Calculated results with some random noise added

Task: estimate the approximate HSE result for the zirconium–zirconium complex (Zr_Sc–Zr_Sc) in bixbyite Sc2O3.
Answer: transition level above valence band (+2/0) 4.55 eV

Q: What does approximate HSE give for the oxygen–phosphorus complex (O_C–P_C) in 4H-SiC (space group P63mc)?
A: The transition level above valence band (+3/+1) is 0.72 eV.

Task: estimate the approximate HSE result for the barium–carbon complex (Ba_Hf–C_O) in m-HfO2 (remark: the host may rearrange around Ba_Hf–C_O(+6); Ba_Hf–C_O(+6) may not be converged; the host may rearrange around Ba_Hf–C_O(+4); Ba_Hf–C_O(+4) may not be converged).
Answer: transition level above valence band (+6/+4) 0.9 eV

Task: estimate the approximate HSE result for the hafnium–vacancy complex (Hf_In–Vac_O) in InGaZnO4 (space group P2/m) (alloy with ordered site occupancy).
Answer: transition level above valence band (+3/+1) 2.52 eV

Q: What does approximate HSE give for the phosphorus–gallium complex (P_N–Ga_i) in α-GaN?
A: The transition level above valence band (+3/+1) is 1.86 eV.

Q: What does approximate HSE give for the zirconium–fluorine complex (Zr_Si–F_i) in alpha-quartz SiO2 (remark: Zr_Si–F_i can rearrange into a lower defect)?
A: The transition level above valence band (0/-1) is 1.71 eV.

Q: What does approximate HSE give for the aluminum–phosphorus complex (Al_C–P_C) in C (space group Fd-3m)?
A: The transition level above valence band (+2/+1) is 0.02 eV.

Q: What does approximate HSE give for the nitrogen–strontium complex (N_O–Sr_Zr) in monoclinic ZrO2?
A: The transition level above valence band (-1/-3) is 2.75 eV.

Task: estimate the approximate HSE result for Al on Si's site next to Ge on Si's site in β-Si3N4 (space group P63/m).
Answer: transition level above valence band (0/-1) 0.56 eV

Q: What does approximate HSE give for the beryllium–zirconium complex (Be_Al–Zr_Al) in wurtzite AlN (space group P63mc)?
A: The transition level above valence band (0/-1) is 4.93 eV.

Task: estimate the approximate HSE result for the titanium–vacancy complex (Ti_Hf–Vac_O) in HfSiO4 (space group I41/amd).
Answer: transition level above valence band (-1/-2) 5.64 eV